{"compound": "As1 Ba1 Se1", "space_group": "P213", "system": "at 300 kelvin", "method": "ML-r²SCAN", "frequency below which phonons contribute 90% of κL [1/cm]": 61.5}